At the ML-r2SCAN level, the (101) face of La3Tc3Pd3Ru (space group P4/mmm, #123) shows a DFT-r2SCAN OH adsorption energy of -1.86 eV.
According to ML-r2SCAN+rVV10, As2Te3(001) on a Cu2CdSiTe4(001) substrate (remark: this method failed a lab check) has a separation work of 0.39 J m-2.
According to ML-DD-RSH-CAM, a chromium-site vacancy (V_Cr) in LiGaCr4Se8 (space group P-1, #2) (remark: further charges may be stable) has a trap level Et − Ev (1-/0) of 0.62 eV.
According to ML-PBEsol, Pt2CuAu (space group C2/m, #12) has a formation energy from the elements of -0.07 eV/atom.
At the ML-r2SCAN level, Zr6Ga6Co2Si3Ni (space group R3m, #160) shows a bulk resistivity at room temperature of 79 micro-ohm cm.
According to ML-r2SCAN+rVV10 with HSE06 band edges, a Cs(110)/hexagonal CdSe(10-10) stack (remark: this method failed a lab check) has an electron Schottky barrier of -0.36 eV.
According to ML-r2SCAN, Ba2CaSeO6 (space group Fm-3m) has a total (electronic + ionic) dielectric constant of 15.2.
At the ML-r2SCAN level, Ba4Sr2Ca6Eu3Er6 (space group Cmmm, #65) shows a plasma energy of 1.30 eV.
At the ML-r2SCAN with HSE06 band edges level, Er5Ga3 deposited on AlN(10-10) (remark: this method failed a lab check; 4f levels left out) shows an electron Schottky barrier of 2.34 eV.
At the ML-r2SCAN+rVV10 level, SnBSe4S7 (space group P1, #1) shows a bulk modulus of 14.6 GPa.
According to ML-r2SCAN, the (001) surface of V2Mo2O11 (space group C2/m) (from the bulk band edges) has a valence band maximum below the vacuum level of 8.37 eV.
According to ML-r2SCAN+rVV10, the (11-21) face of Lu9TiAl7Te7O47 (space group P312, #149) has an E_surf of 1.70 J m-2.
At the ML-r2SCAN+rVV10 level, ThNi2(0001) on a TeO2(101) substrate (remark: this method failed a lab check) shows a separation work of 3.65 J m-2.
According to ML-r2SCAN+rVV10, Cs6Ag3Ta2SbTe8S4 (space group Fddd) has an estimated band gap of 0.68 eV.
At the ML-r2SCAN+rVV10 with HSE06 band edges level, Pnma Cd2GeAs4(100) on Pm-3m SrZrO3(100) shows a band offset VBM(Cd2GeAs4) − VBM(SrZrO3) of 2.30 eV.
At the ML-r2SCAN+rVV10 with HSE06 band edges level, CuScO2(11-22) on a cubic CdSe(100) substrate shows a band offset VBM(CuScO2) − VBM(CdSe) of -0.09 eV.